Formula & Space group & System & Functional & Remark & Result \\
\hline
GaAs/In0.25Al0.75As0.3125P0.6875 on GaAs(001) & - & - & ML-HSE06 + spin-orbit coupling & this method failed a lab check & barrier height for electrons going from GaAs to In0.25Al0.75As0.3125P0.6875 0.03 eV \\
HgCa2Ba2RbAs3 & #216 & - & ML-r²SCAN+rVV10 & - & electron band mass 0.62 m_0 \\
NbSI3 & #5 & - & ML-DFT-HSE06 & - & electronic dielectric constant 5.81 \\
Gd8C3O & #166 & - & ML-r²SCAN+rVV10 & - & estimated electronic band gap 0.00 eV \\
TiN(100)/ML WSi2N4 & - & - & ML-r²SCAN+rVV10 with HSE06 band edges & this method failed a lab check & electron injection barrier 0.08 eV \\
In3Nb2B2 & #65 & - & ML-DFT-r2SCAN & - & formation enthalpy -0.30 eV atom⁻¹ \\
Mo9Cu2AlNd12 & #166 & (0001) surface plane & an ML model of the study of adsorption in HSE06+D4 (starting from r²SCAN's structures) & - & OH adsorption energy (HSE06+D4) -2.09 eV \\
Pm-3m ScPt3(110) on P-4m2 InGaSb2(112) [zincblende (110)] & - & - & ML-r²SCAN+rVV10 with HSE06 band edges & this method failed a lab check & electron injection barrier 0.07 eV \\
Hf5N2 & #15 & - & ML-DFT-r2SCAN & - & electrical resistivity at 300 K 93 μΩ cm \\
amorphous Fe55P16Co29 & - & - & ML-DFT-r2SCAN & a learned potential made the glass; the modulus is about 15% above a fully relaxed glass's & E 154 GPa \\
PtMgC2 & #129 & neutral Pt-site vacancy, Pt-rich & ML-DFT-r2SCAN & - & formation energy E_f 2.34 eV \\
RbCuInF6 & P42nm & - & ML-DFT-r2SCAN & - & electron band mass 15.1 m_0 \\
Hf3GeO8 & #121 & Nb at the Hf position & ML-r²SCAN with HSE06 band edges & further charges may be stable & charge-state transition level (0/−1) referenced to the VBM 4.55 eV \\
BeCdTe2 & #122 & - & ML-DFT-r2SCAN & - & incompressibility 49.1 GPa \\
PaK2Br6 & #14 & - & ML-r²SCAN+rVV10 & - & electron band mass 26.3 m_0 \\
Bi3In & #21 & - & ML-r²SCAN+rVV10 & - & plasma energy 6.52 eV \\